Crystal, Space group, System, Method, Remark, Result
Rh in Mo at 650 K, -, -, ML-r²SCAN, -, grain boundary segregation free energy -1.24 eV
Mo3Au3BiSb3, R3c, -, ML-HSE06, -, estimated E_g 0.04 eV
(0001)-oriented Be3Ta surface, "R-3m, No. 166", -, an ML model of the study of adsorption in HSE06+D4 (starting from r2SCAN's structures), -, energy of adsorption of OH from the D4-corrected HSE06 hybrid functional -1.99 eV
Ni3Nb2Si, "R-3m, No. 166", -, ML-r²SCAN, -, estimated E_g 0.00 eV
melt-quenched amorphous Ge16.4Ta14.5O69.1, -, -, ML-r2SCAN+rVV10, a learned potential made the glass, volumetric mass density 5.65 g/cc
TaSr2KGeH2O8, "C2/c, No. 15", -, ML-r²SCAN, -, static dielectric constant ε_0 11.6
Mg2CdBr6, P-31m, -, ML-r2SCAN+rVV10, -, shear modulus μ 11.3 GPa
Si2ReO6, "P2_1/c, No. 14", -, ML-r²SCAN, -, B_0 105 GPa
In3Sc5La, "P6_3/mcm, No. 193", -, ML-r²SCAN, -, plasma frequency 2.10 eV
Ca2ZnSeS2, "Imm2, No. 44", -, ML-r2SCAN+rVV10, -, shear modulus μ 28.9 GPa
Zn0.625Mg0.375S0.125Te0.875/CdxMg1−xSe (x = 0.375) heterojunction on ZnTe(001), -, -, ML-HSE06 + spin-orbit coupling, this method failed a lab check, band offset CBM(Cd0.375Mg0.625Se) − CBM(Zn0.625Mg0.375S0.125Te0.875) -0.67 eV
Ge27S11Si21Te41 glass, -, -, ML-r2SCAN+rVV10, a learned potential made the glass, per-atom formation energy -0.01 eV/atom
AlSc3B, "P4/mbm, No. 127", -, ML-r²SCAN, -, ΔH_f -0.38 eV/atom
lanthanum monotelluride/diamond(100) stack, -, -, ML-r²SCAN, -, γ_int 4.16 J m-2
"SiLaAlOxNy glass (Si:La:Al = 57:38:5, O:N = 86:14)", -, -, ML-r²SCAN, a learned potential made the glass, estimated band gap (tail states included) 3.70 eV
ordered BaAl1.5Ga4.5Ag, "P-42m, No. 111", -, ML-r²SCAN, -, plasma frequency 4.28 eV
(10-1)-oriented C18H20Ag2I2N2O4S2 surface, "P-1, No. 2", from the bulk band edges, ML-HSE06, -, IP 5.75 eV
(0001)-oriented Zr3Ca2N4 surface, "P-3m1, No. 164", -, ML-r²SCAN, -, surface energy σ 0.89 J m-2
iridium(111)/zinc fluoride (100) stack, -, -, ML-r2SCAN+rVV10 with HSE06 band edges, -, n-type Schottky barrier height 2.29 eV
BiAsP2, "R3m, No. 160", -, ML-r2SCAN+rVV10, -, estimated E_g 0.00 eV
BiSr3As, "P2_1/c, No. 14", interstitial Sr, ML-HSE06, further charges may be stable, trap level E_t − E_v (−1/0) 1.33 eV
K2S2O7, P-1, -, ML-r²SCAN, -, electron band mass 0.60 m₀
lanthanum(111)/TiO2-terminated strontium titanate (001) stack, -, -, ML-r2SCAN+rVV10 with HSE06 band edges, -, n-type Schottky barrier height -0.06 eV
CrZn2Mn2AsS2, "P2/m, No. 10", -, ML-r²SCAN, -, ΔH_f -0.55 eV/atom